Compound	Method	Interface energy [J/m²]
VPt2–c-BN(001) interface	ML-r2SCAN	3.8